Learned estimates of DFT results

Ba<sub>4</sub>CaMg (space group No. 123) by ML-r2SCAN meta-GGA -> width of hyperbolic range 0.00 eV
KSrPd<sub>4</sub>Au<sub>13</sub> (space group No. 75) by ML-r2SCAN meta-GGA -> width of hyperbolic range 0.00 eV
Sc<sub>2</sub>W<sub>4</sub>Ga<sub>3</sub>C<sub>3</sub> (space group No. 194) by ML-r2SCAN meta-GGA -> width of hyperbolic range 0.00 eV
La<sub>5</sub>Y<sub>5</sub>Nb<sub>3</sub>As<sub>3</sub> (space group No. 189) by ML-r2SCAN meta-GGA -> width of hyperbolic range 0.00 eV
ScAg<sub>9</sub>Zn<sub>2</sub> (space group No. 123) by ML-r2SCAN meta-GGA -> width of hyperbolic range 0.00 eV
Fe<sub>17</sub>Co<sub>11</sub>B<sub>9</sub>C<sub>2</sub> (space group No. 26) by ML-r2SCAN meta-GGA -> width of hyperbolic range 0.00 eV
Ca<sub>3</sub>AcAl<sub>3</sub>Cu<sub>3</sub>Pd<sub>5</sub> (space group No. 25) by ML-r2SCAN meta-GGA -> width of hyperbolic range 0.00 eV
Ta<sub>4</sub>Nb<sub>5</sub>Ni<sub>2</sub> (space group No. 12) by ML-r2SCAN meta-GGA -> width of hyperbolic range 0.00 eV